These calculated values have been blurred a little, so none is exact.

The barrier height for electrons going from the bottom layer to the top layer that approximate r2SCAN+rVV10 with HSE06 band edges assigns to a BiOCl/GaS van der Waals heterostructure is -1.3 eV.
Note that the approximate r²SCAN three-dimensional migration energy for Zr migration by the interstitial mechanism in BN (F-43m, zinc-blende, charge +2) is 4.0 eV.
Density functional theory with approximate HSE06 puts the three-dimensional migration energy for Cl interstitial migration in bixbyite O₃Y₂ (q=-1) at about 2.04 eV.
As for the Ge/Si₀.₂₅Ge₀.₇₅(001) heterojunction with an interfacial Ge or Si atom replaced by N (1.59×10¹⁴ per cm²) (remark: another sort of site lies lower; the alloy is an ordered stand-in), the segregation energy relative to bulk germanium with approximate r²SCAN comes out at -0.11 eV.
The approximate r2SCAN (VASP, relaxed, k points: 4, spin orbit: False) prediction for the change in n-type Schottky barrier height of substitutional In on Si site 1 (1 Ge and 3 Si neighbors) in layer 3 of the a-Ni₀.₅₀(Si,Ge)0.50/Si₀.₅Ge₀.₅ interface (sample 3) is about 0.1 eV.
The entry for InAs0.6875Sb0.3125/Al0.5625Ga0.4375Sb on InAs0.6875Sb0.3125(001) (remark: a layer has next to no gap) records the approximate HSE06+SOC barrier height for holes going from the first layer to the second layer as -0.08 eV.
Next is rhombohedral Ti₂O₃(011̄2)/monoclinic Ta₂O₅(100) (remark: this method failed a lab check: work of separation), where approximate r2SCAN+rVV10 puts the work of separation at 2.40 J/m2.
The table lists the approximate HSE06 complex binding energy (isolated defects minus complex) for neutral defects for a pair made of O replacing C and P replacing Si in 4H-CSi (P6₃mc) as 1.1 eV.
